| Crystal | Space group | Case | Theory | Result |
|---|---|---|---|---|
| BiCoMn2O6 | No. 20 | at a temperature of 300 K | ML-r2SCAN+U | κ_L (isotopically pure) 3.16 W/(m·K) |
| ZnInGaAsPS | No. 8 | temperature: 300 | ML-DFT-r2SCAN | average LTC at 300 K excluding isotope scattering, from r2SCAN Boltzmann transport calculations 15.1 W/(m·K) |
| NaMg6GaO8 | No. 225 | temperature: 300 | ML-DFT-r2SCAN | average LTC at 300 K excluding isotope scattering, from r2SCAN Boltzmann transport calculations 16.0 W/(m·K) |
| CaSb2O6 | P-31m | - | ML-DFT-r2SCAN | average LTC at 300 K excluding isotope scattering, from r2SCAN Boltzmann transport calculations 13.2 W/(m·K) |
| BiBO3 | No. 167 | temperature: 300 | ML-DFT-r2SCAN | average LTC at 300 K excluding isotope scattering, from r2SCAN Boltzmann transport calculations 2.88 W/(m·K) |
| Ga7S10 | No. 155 | at a temperature of 300 K | ML-DFT-r2SCAN | κ_L (isotopically pure) 4.4 W/(m·K) |
| BaPd4TiO(PO4)4 | No. 90 | at a temperature of 300 K | ML-DFT-r2SCAN | κ_L (isotopically pure) 2.23 W/(m·K) |
| NaLa3In2Se8 | No. 122 | - | ML-r2SCAN+rVV10 | average LTC at 300 K excluding isotope scattering, from r2SCAN Boltzmann transport calculations 0.63 W/(m·K) |
| Sr6YP3S3 | No. 7 | at a temperature of 300 K | ML-r2SCAN+rVV10 | κ_L (isotopically pure) 3.19 W/(m·K) |
| Ti2VO4 | Imma | at 300 K | ML-r2SCAN+U | κ_L (isotopically pure) 18.1 W/(m·K) |
| La2O2Te | No. 4 | at a temperature of 300 K | ML-DFT-r2SCAN | κ_L (isotopically pure) 4.1 W/(m·K) |
| Y2CSe | No. 160 | - | ML-DFT-r2SCAN | average LTC at 300 K excluding isotope scattering, from r2SCAN Boltzmann transport calculations 8.9 W/(m·K) |
| BaZnSnSe4 | No. 125 | - | ML-r2SCAN+rVV10 | average LTC at 300 K excluding isotope scattering, from r2SCAN Boltzmann transport calculations 2.12 W/(m·K) |
| MgSrCr4S8 | No. 216 | at a temperature of 300 K | ML-DFT-r2SCAN | κ_L (isotopically pure) 6.9 W/(m·K) |
| AgCrPbS4 | No. 74 | at a temperature of 300 K | ML-DFT-r2SCAN | κ_L (isotopically pure) 3.19 W/(m·K) |
| MnNiCoF6 | No. 163 | at a temperature of 300 K | ML-r2SCAN+U | κ_L (isotopically pure) 5.7 W/(m·K) |
| RbPuP2S7 | No. 14 | at a temperature of 300 K | ML-r2SCAN+rVV10 | κ_L (isotopically pure) 0.66 W/(m·K) |
| Al5Ag2Mo9RuO24 | No. 12 | at a temperature of 300 K | ML-DFT-r2SCAN | κ_L (isotopically pure) 7.6 W/(m·K) |
| Ba2Ga2Bi2O9 | R3 | - | ML-DFT-r2SCAN | average LTC at 300 K excluding isotope scattering, from r2SCAN Boltzmann transport calculations 1.62 W/(m·K) |
| Ba3MnTa4O15 | No. 127 | at a temperature of 300 K | ML-r2SCAN+U | κ_L (isotopically pure) 5.2 W/(m·K) |
| Mn3GePdPbO10 | No. 2 | - | ML-DFT-r2SCAN | average LTC at 300 K excluding isotope scattering, from r2SCAN Boltzmann transport calculations 3.4 W/(m·K) |
| Na6O(MoO4)2 | No. 225 | at a temperature of 300 K | ML-DFT-r2SCAN | κ_L (isotopically pure) 1.84 W/(m·K) |
| ZnSn2MoO6 | No. 148 | at a temperature of 300 K | ML-r2SCAN+U | κ_L (isotopically pure) 2.47 W/(m·K) |
| IrIBr2Cl | No. 12 | - | ML-r2SCAN+rVV10 | average LTC at 300 K excluding isotope scattering, from r2SCAN Boltzmann transport calculations 1.85 W/(m·K) |
| Si5Sn3Ge2Se20 | No. 8 | at a temperature of 300 K | ML-r2SCAN+rVV10 | κ_L (isotopically pure) 0.95 W/(m·K) |
| BeSiN2 | I-42d | at 300 K | ML-DFT-r2SCAN | κ_L (isotopically pure) 182 W/(m·K) |
| Zr3Zn2Ge5Te13S3 | No. 4 | at a temperature of 300 K | ML-r2SCAN+rVV10 | κ_L (isotopically pure) 1.89 W/(m·K) |
| RaCa2Sb2 | No. 164 | at a temperature of 300 K | ML-r2SCAN+rVV10 | κ_L (isotopically pure) 3.16 W/(m·K) |
| Sb2B4O5F8 | No. 1 | at a temperature of 300 K | ML-r2SCAN+rVV10 | κ_L (isotopically pure) 1.25 W/(m·K) |
| Ge(SeO3)2 | No. 147 | at a temperature of 300 K | ML-DFT-r2SCAN | κ_L (isotopically pure) 9.8 W/(m·K) |
| Ba5Sr15Zn4Te8O48 | No. 1 | temperature: 300 | ML-r2SCAN+rVV10 | average LTC at 300 K excluding isotope scattering, from r2SCAN Boltzmann transport calculations 1.26 W/(m·K) |
| La2MnBi6Se13 | No. 160 | at a temperature of 300 K | ML-r2SCAN+rVV10 | κ_L (isotopically pure) 0.91 W/(m·K) |